{"compound": "CaZnTe2", "space_group": "Fd-3m", "method": "ML-r2SCAN+rVV10", "bulk modulus [GPa]": 43}
{"compound": "MoSi2 on GaSb(001)", "method": "ML-r²SCAN", "γ_int [J/m2]": 1.9}
{"compound": "CaRhSn", "space_group": "P4/nmm", "method": "ML-r2SCAN+rVV10", "shear modulus of elasticity [GPa]": 32}
{"compound": "monolayer HfSe2 on VN(100)", "method": "ML-r2SCAN+rVV10", "unrelaxed work of separation W_sep [J/m2]": 0.6}
{"compound": "Dy4RuGa12", "space_group": "Im-3m", "method": "ML-r²SCAN", "intraband plasma frequency [eV]": 3.7}
{"compound": "SrMgNi(AsO4)2", "space_group": "P-1", "system": "for T = 300 K", "method": "ML-r2SCAN+U", "phonon thermal conductivity of the isotopically pure crystal [W m-1 K-1]": 2.5}
{"compound": "bilayer Ti2AsTe2", "method": "ML-r2SCAN+rVV10", "remark": "this method failed a lab check", "energy per unit area required to separate the layers [J/m2]": 0.37}
{"compound": "Ag3Al2GaSe6", "space_group": "C2", "system": "Mg on Ga's site", "method": "ML-HSE", "remark": "further charges may be stable", "ε(-1/0) − E_v [eV]": 0.1}
{"compound": "Sb4Sn3", "space_group": "R-3m", "system": "migration of the Sb interstitial, path: the easiest", "method": "ML-r2SCAN+rVV10 on a learned potential's paths", "migration energy ΔE_m [eV]": 0.4}
{"compound": "YCuSn", "space_group": "P63/mmc", "system": "(0001) surface", "method": "ML-r²SCAN", "surface energy σ [J/m2]": 1.4}
{"compound": "Y5Cu2S", "space_group": "I4/mcm", "system": "pair of Cu_S and S_Cu antisite defects, charge: 0", "method": "ML-r²SCAN", "E_f (close antisite pair) [eV]": 1.1}
{"compound": "Nb in W at 450 K", "method": "ML-r²SCAN", "Gibbs energy of GB segregation [eV]": -0.4}